Estimates, from a fitted model

For each compound: ML-estimated room-temperature thermal conductivity [W/(m K)]; ML-estimated formation enthalpy [eV per atom]; ML-estimated linear thermal expansivity [10⁻⁶/K]; ML-estimated volume per atom [Å³]
S0.7Se0.3: 1.85 0.00 31.2 26
Cs2Ba2TaFeO7: 1.20 -2.64 14.1 18.6
Pb0.85Sn0.15S: 0.79 -0.49 20.9 26
LiY0.9Lu0.1F4 [I41/a]: 5.1 -4.06 12.3 11.9
Rb3La2Cl9: 0.90 -2.56 28.4 31
Cr6Cd3Co2NiS16: 2.34 -0.78 9.4 18.3
Ca2Mg2Zn2Ge3: 2.33 -0.47 16.4 21
Dy3NbS7: 0.84 -1.92 12.1 21
SbHO2: 2.35 -1.23 18.5 13.6
Cd2Sn2N3P: 6.2 -0.04 6.0 17.1
YYbO3: 4.39 -3.87 7.9 13.9
YFe4Sb12: 1.64 -0.21 13.2 22
Li0.8Ag0.2GaSe2: 1.91 -0.93 10.8 23
FeCuS1.8Se0.2: 7.4 -0.49 8.6 18.4
BaMgGeO4: 2.49 -2.79 10.5 15.3
Zr0.51Ti0.49CoSb: 11.7 -0.71 8.8 17.9
Ca0.498Sr0.51Mg0.984Fe0.005Mn0.003C2O6: 3.31 -2.41 14.1 10.9
Ba4MgNi2O7: 1.53 -2.45 13.8 16.3
CdGeN2: 21.0 -0.13 4.7 13.1
Cs3BaCd2SbP2: 0.61 -0.64 22.6 35
CeGe0.835Si0.835: 6.9 -0.74 13.7 22
ScZnS3: 2.85 -1.54 10.3 20
Rb2HgTePtSe2: 0.488 -0.76 28.0 32
Cu2.85Ag0.15NPd0.175: 2.44 0.16 13.3 13.0